These calculated values have been blurred a little, so none is exact.

With exchange and correlation described by approximate r2SCAN meta-GGA, the conduction band offset of GaAs with respect to Ge for the heterojunction formed by GaAs on (001)-oriented Ge is about -0.17 eV.
The approximate r2SCAN meta-GGA prediction for the lowest energy found relative to the nearest-neighbour configuration for defects 5.08 Å apart in charge state 0 of W replacing Mo paired with O replacing S in molybdenite (MoS2) (P6_3/mmc) is 0.0 eV.
With approximate HSE06 hybrid DFT, the energy barrier for three-dimensional migration for diffusion of interstitial Ga in zinc blende BN (F-43m, charge state +1) is about 5.34 eV.
We consider N replacing O in zircon-type ZrSiO4 (remark: the host may rearrange around N_O(+4)), for which the approximate HSE06 hybrid DFT metastable charge-state transition level (+4/+3) under the CBM is 5.0 eV.
The entry for the H interstitial paired with Cu replacing Zn in ZnO records the approximate HSE06 hybrid DFT Eb for EF = Ev + Eg/2 (positive if bound) as 0.51 eV.
The conduction band offset of InP with respect to In0.75Ga0.25As0.8125P0.1875 that approximate HSE06 with spin–orbit coupling assigns to the In0.75Ga0.25As0.8125P0.1875/InP heterojunction, (110) orientation, at the in-plane lattice constant of InP is 0.41 eV.
The table lists the approximate r2SCAN meta-GGA segregation energy E_seg from the In0.5Ga0.5As interior for interstitial Cu at the In0.5Al0.5As/In0.5Ga0.5As(001) interface (0.72×10¹⁴ per cm²) as about -0.04 eV.
When Si replacing Hf paired with Al replacing Zr in HfZrO4 (Pc, an ordered alloy) (remark: the host may rearrange around Al_Zr–Si_Hf(+1)) is treated with approximate HSE06 hybrid DFT, the Eb for (Al_Zr-Si_Hf)^{+1} from Al_Zr^{0} + Si_Hf^{+1} (positive if bound) is 0.46 eV.
Density functional theory with approximate r2SCAN meta-GGA puts the lowest energy found relative to the nearest-neighbour configuration for defects 4.71 Å apart in charge state -1 for the In–vacancy pair in Ge at about 1.28 eV.
